Estimated by a model fitted to DFT

ML-estimated r2SCAN+rVV10 predicts that BaZrN2(001) [P4/nmm] covered by Ti3AlC(111) [Pm-3m] (remark: this method failed a lab check: work of separation) has a work of separation of 1.2 J/m².

ML-estimated r2SCAN+rVV10 gives ScTaO4(010) [P2/c] covered by Mo5Si3(100) [I4/mcm] (remark: this method failed a lab check: work of separation) a work of separation of 1.3 J/m².

ML-estimated r2SCAN+rVV10 gives Pnma Nb2C(100) on Immm V3B4(001) a work of separation of 4.8 J/m².

ML-estimated r2SCAN+rVV10 gives Fm-3m TiN(100) on Pm-3m TbMg(100) a work of separation of 2 J/m².

ML-estimated r2SCAN+rVV10 gives BaTiO3(110) [P4mm] covered by ThP(100) [Fm-3m] (remark: this method failed a lab check: work of separation) a work of separation of 1.8 J/m².

ML-estimated r2SCAN+rVV10 predicts that ZrCl2(0001) [R3m] covered by MgMoN2(0001) [P63/mmc] has a work of separation of 0.5 J/m².

ML-estimated r2SCAN+rVV10 gives SrBiO3(010) [P21/c] covered by ZnTe(110) [F-43m] a work of separation of 1.1 J/m².

ML-estimated r2SCAN+rVV10 predicts that Pd(001) on rhenium diboride-structured ReB2(10−10) (remark: this method has passed no lab check, and failed one on pairs that react) has a work of separation of 4.8 J/m².

ML-estimated r2SCAN+rVV10 predicts that PrPt2(100) [Fd-3m] covered by TiN(100) [Fm-3m] has a work of separation of 1.8 J/m².

ML-estimated r2SCAN+rVV10 predicts that NbO(100) [Pm-3m] covered by Au(111) [Fm-3m] has a work of separation of 3.1 J/m².

ML-estimated r2SCAN+rVV10 predicts that RuAl(110) [Pm-3m] covered by PtSe2(0001) [P-3m1] has a work of separation of 1.6 J/m².

ML-estimated r2SCAN+rVV10 predicts that Ag2SO4(011) [Fddd] covered by Sb2Se3(100) [Pnma] has a work of separation of 0.5 J/m².